Q: What does ML-r²SCAN+rVV10 give for amorphous Sn$_{16.9}$Hf$_{6.1}$Zn$_{6.1}$W$_{4.7}$O$_{66.2}$ (remark: a learned potential made the glass)?
A: The modulus of elasticity in tension is 111 GPa.

Task: estimate the ML-r²SCAN+rVV10 result for amorphous Ga–Hf–Si–O–N (23.5 at.% Ga, 7.6 at.% Hf, 6.8 at.% Si, 58.4 at.% O and 3.7 at.% N) (remark: a learned potential made the glass).
Answer: modulus of elasticity in tension 111 GPa

Q: What does ML-r²SCAN+rVV10 give for amorphous SbTeSeS (atomic ratio Sb:Te:Se:S = 34:17:19:30) (remark: a learned potential made the glass)?
A: The modulus of elasticity in tension is 20.3 GPa.

Q: What does ML-r²SCAN+rVV10 give for amorphous In$_{20.2}$Sn$_{13.9}$Ge$_{2.6}$O$_{63.3}$ (remark: a learned potential made the glass)?
A: The modulus of elasticity in tension is 113 GPa.